These calculated values have been blurred a little, so none is exact

β-silicon carbide, vacancy-oxygen pair (VSi–OC) by approximate HSE06 hybrid DFT (remark: v_Si can rearrange into a lower defect) => binding energy (positive if they attract) (O_C(0) + v_Si(-1) → O_C–v_Si(-1)) 4.17 eV
gallium phosphide (GaP) (space group F-43m), aluminum interstitial migration, zinc-blende, 3+ charge state by approximate HSE06 hybrid DFT => migration barrier (in all three dimensions) 1.38 eV
diamond cubic silicon (space group Fd-3m), indium-germanium pair (InSi–GeSi) by approximate HSE06 hybrid DFT (remark: Ge_Si–In_Si(0) may not be converged) => binding energy (positive if they attract) (between neutral defects) -0.15 eV
corundum (alumina), zirconium-fluorine pair (ZrAl–FO) by approximate HSE06 hybrid DFT => transition level above valence band (+1/0) 6.53 eV
monoclinic hafnium oxide (space group P21/c), vacancy-indium pair (VO–InHf) by approximate HSE06 hybrid DFT => binding energy (positive if they attract) (Fermi level at the conduction band's bottom) 1.5 eV
monoclinic zirconia, carbon-carbon pair (CO–CO) by approximate HSE06 hybrid DFT (remark: C_O–C_O(+8) has rearranged away from the named sites; C_O–C_O(+8) may not be converged; C_O(+6) may not be converged; a level of C_O–C_O may be missing) => binding energy (positive if they attract) (Fermi level at the host's own trapped hole's level) -10.28 eV
zincite (zinc oxide), nitrogen-aluminum pair (NO–AlZn) by approximate HSE06 hybrid DFT => binding energy (positive if they attract) (between neutral defects) 2.25 eV
wurtzite gallium nitride, calcium-beryllium pair (CaGa–BeGa) by approximate HSE06 hybrid DFT => transition level above valence band (0/-1) 0.94 eV
beta-Ga2O3 (space group C2/m), Cl on O's site next to S on O's site by approximate HSE06 hybrid DFT => binding energy (positive if they attract) (Cl_O(+1) + S_O(+2) → Cl_O–S_O(+3)) -0.57 eV
α-germanium, oxygen-bismuth pair (O_i–Bi_Ge) by approximate HSE06 hybrid DFT => binding energy (positive if they attract) (Bi_Ge(+1) + O_i(0) → Bi_Ge–O_i(+1)) -0.15 eV
w-aluminum nitride, germanium-carbon pair (GeAl–CN) by approximate HSE06 hybrid DFT => transition level above valence band (0/-2) 5.42 eV
Si3N4 (space group P63/m), Zr migration by the interstitial mechanism, β-phase, charge +2, unpaired electrons: 2 by approximate HSE06 hybrid DFT => migration barrier (along [0 0 1]) 0.94 eV
alpha-quartz SiO2 (space group P3221), Hf on Si's site next to interstitial O by approximate HSE06 hybrid DFT (remark: Hf_Si–O_i(+1) is lower with its parts further apart) => binding energy (positive if they attract) (Hf_Si(0) + O_i(+1) → Hf_Si–O_i(+1)) 0.83 eV
ordered Hf0.5Zr0.5O2 (space group Pc), yttrium-titanium pair (YHf–TiHf), ordered alloy by approximate HSE06 hybrid DFT => binding energy (positive if they attract) (Ti_Hf(0) + Y_Hf(0) → Ti_Hf–Y_Hf(0)) 0.07 eV
calcium fluoride (CaF2) (space group Fm-3m), hydrogen-hydrogen pair (H_i–H_i) by approximate HSE06 hybrid DFT => binding energy (positive if they attract) (between neutral defects) 4.26 eV
HfSiO4 (space group I41/amd), Al on Si's site next to Al on Si's site by approximate HSE06 hybrid DFT => binding energy (positive if they attract) (Al_Si(-1) + Al_Si(-1) → Al_Si–Al_Si(-2)) -0.35 eV